| Formula | Functional | Interface energy [J/m2] |
|---|---|---|
| V on CdTe(001) | ML-r2SCAN meta-GGA | 0.66 |
| HfAl3 in contact with β-Ga2O3(100) | ML-r2SCAN meta-GGA | -2.55 |
| MgIn in contact with 3C-SiC(001) | ML-r2SCAN meta-GGA | 1.71 |
| Sn in contact with ZnS(001) | ML-r2SCAN meta-GGA | 0.56 |
| VPd3 in contact with AlGaSb2(001) | ML-r2SCAN meta-GGA | -0.30 |
| ZrSi2 in contact with Ge(110) | ML-r2SCAN meta-GGA | 0.68 |
| TaV2 in contact with InAlP2(110) | ML-r2SCAN meta-GGA | 0.01 |
| ZrZn in contact with Ge(110) | ML-r2SCAN meta-GGA | -0.19 |
| WB2 on BP(001) | ML-r2SCAN meta-GGA | 2.03 |
| PdSi in contact with ZnSe(001) | ML-r2SCAN meta-GGA | 0.91 |
| PtAl2 in contact with Ga2AsSb(001) | ML-r2SCAN meta-GGA | 0.85 |
| Ru2B3 on GaN(10-10) | ML-r2SCAN meta-GGA | 1.75 |